Surrogate-model predictions

| crystal | theory | remark | work of separation W_sep [J m-2] |
|---|---|---|---|
| ZrTe (10-10) [P-6m2]/BaNb7O9 (001) [P4/mmm] junction | surrogate r2SCAN+rVV10 | - | 0.84 |
| Cr (110) on a NbSi2 (11−21) (C40 type) substrate | surrogate r2SCAN+rVV10 | this method has passed no lab check, and failed one on pairs that react | 4.02 |
| Im-3m Mo(110) on I-42d AgInTe2(110) | surrogate r2SCAN+rVV10 | this method failed a lab check: work of separation | 2.09 |
| ScSb (100) [Fm-3m]/YCuO2 (11-20) [P6_3/mmc] junction | surrogate r2SCAN+rVV10 | this method failed a lab check: work of separation | 1.08 |
| TaB (111) [Cmcm]/TaB2 (0001) [P6/mmm] junction | surrogate r2SCAN+rVV10 | - | 5.53 |
| CuCrO2 (11-20) [R-3m]/MoSe2 (0001) [P6_3/mmc] junction | surrogate r2SCAN+rVV10 | - | 0.61 |
| Pm-3m MgAg(100) on P42/mnm ZnF2(100) | surrogate r2SCAN+rVV10 | this method failed a lab check: work of separation | 1.43 |
| Bi (01-15) [R-3m]/W (110) [Im-3m] junction | surrogate r2SCAN+rVV10 | - | 2.38 |
| Pm-3n Nb3Sn(111) on Fm-3m PtIn2(111) | surrogate r2SCAN+rVV10 | - | 2.9 |
| P4/mmm TaRu(101) on Pnma IrSi(101) | surrogate r2SCAN+rVV10 | - | 4.55 |
| Pt (100) [Fm-3m]/Ba4Ta2O9 (10-10) [P6_3/m] junction | surrogate r2SCAN+rVV10 | this method failed a lab check: work of separation | 0.8 |
| R-3m MgAl2Se4(0001) on I41/a CaWO4(101) | surrogate r2SCAN+rVV10 | - | 0.29 |